Estimates, from a fitted model

For each compound: ML-estimated bandgap [eV]; ML-estimated shear modulus G [GPa]; ML-estimated thermal conductivity κ [W/(cm K)]; ML-estimated bulk modulus [GPa]
Sr0.52Mn0.48GeN2 = 2.3 64 0.057 126
Be1.9Co0.1C (Fm-3m) = 1.8 175 0.27 189
LiFe2AlO4 = 2.5 65 0.052 144
Sr8.007Ge2.043La0.8Bi7.149Se24 = 0.80 20.6 0.0043 40.5
KTbMo1.7Cr0.3O8 = 3.2 23.6 0.026 59
ordered MnSe0.5S0.5 = 2.9 17.2 0.033 52
La2K2Sb2Te9 = 0.72 12.9 0.0073 25.2
YPrSe3 = 1.6 30.4 0.012 68
As6Ga3Li8Rb = 1.4 31.1 0.025 38.4
AsY2N7 = 3.1 60 0.078 120
Rb3Ag9As4Se16 = 1.5 9.9 0.0031 26.2
PbPd3In6S12I8 = 1.6 10.8 0.011 21.8
MgAs2O6 = 5.1 89 0.12 146
InAsO4 = 4.0 45.1 0.11 88
ordered Se0.5S0.5Sn = 1.0 20.9 0.012 36.6
ZnHo2S2O10 = 6.8 45.0 0.024 109
Ni2Ga2SrN4 = 1.2 63 0.063 120
GaSbY4O9 = 4.0 53 0.019 126
Sm2BaO4 = 4.7 56 0.019 110
Sm2Al2Sn2As2O15 = 4.4 59 0.032 125
HgLi2GeSe4 = 1.7 14.8 0.012 39.0
ZnV6Ti2O20 = 2.2 32.2 0.025 63
NbLa2SrNaO7 = 4.1 54 0.013 97
Ba0.98Fe0.02Se = 3.1 22.2 0.034 42.0